Estimates from a network trained on simulations for materials that may not exist (not calculations)

According to ML-HSE06, on the structure from r2SCAN+U, of the electrons alone, at long wavelengths, RaMn₂O₄ (P2₁/m, #11) has a birefringence δ of 0.289.
At the ML-DFT-HSE06 level, SrLaInS₄ (P2₁/m, #11) shows a birefringence δ of 0.081.
According to ML-DFT-HSE06, TiRu₂O₆ (Fmm2, #42) has a birefringence δ of 0.434.
According to ML-DFT-HSE06, Sc2CaS4 (Fd-3m) has a birefringence δ of 0.009.
At the ML-r2SCAN and HSE06 level, Fe₃UO₇ (Cmcm, #63) shows a birefringence δ of 0.130.
At the ML-DFT-HSE06 level, V2O5 (Cmcm) shows a birefringence δ of 0.340.
According to ML-DFT-r2SCAN, ErCuO2 (P63/mmc) has a birefringence δ of 0.168.
At the ML-DFT-HSE06 level, potassium tetrahydridozincate (K₂ZnH₄) (Pnma, #62) shows a birefringence δ of 0.011.
According to ML-r2SCAN and r2SCAN+rVV10, CaZn2Sb2 (I-42m) has a birefringence δ of 0.192.
At the ML-DFT-HSE06 level, PSnRuO₆ (P4₂nm, #102) shows a birefringence δ of 0.135.
At the ML-DFT-HSE06 level, Ag₂(BF₄)F₂ (Pm, #6) shows a birefringence δ of 0.809.
According to ML-DFT-r2SCAN, Rb8LuB7F32 (P4/nbm) has a birefringence δ of 0.000.